Surrogate-model predictions

With ML-hybrid DFT (HSE06), we obtain for an yttrium dopant on a gallium site paired with a zinc dopant on a gallium site in gallium(III) nitride a complex binding energy (Y(Ga)^0 + Zn(Ga)^- -> (Y(Ga)-Zn(Ga))^-, positive if bound) of 0.05 eV. Calculations on a magnesium dopant on a hafnium site paired with the chromium interstitial in monoclinic hafnium dioxide with ML-predicted hybrid DFT (HSE06) yield a complex binding energy (Mg(Hf)^2- + Cr(i)^3+ -> (Mg(Hf)-Cr(i))^+, positive if bound) of 2.57 eV. Calculations on Mn on Al's site next to O on N's site in wurtzite AlN [P63mc] with estimated hybrid DFT (HSE06) yield a complex binding energy (Mn(Al)^+ + O(N)^+ -> (Mn(Al)-O(N))^2+, positive if bound) of -0.46 eV. Calculations on a gold dopant on a carbon site paired with a germanium dopant on a silicon site in 4H-carborundum [P63mc] with ML-predicted hybrid DFT (HSE06) yield a complex binding energy (Fermi level in the middle of the gap, positive if bound) of 0.23 eV.